Estimates from a network trained on simulations for possibly hypothetical materials (not first-principles results).

[ML-r²SCAN] Tm₃HfInPb₃Au₂₄ (space group No. 160): R(450 nm) = 53.6 %
[ML-r²SCAN] Y2ZrFe2Tc9Ni3 (space group Immm): ρλ along the worst axis = 22.8 ×10⁻¹⁶ Ω m²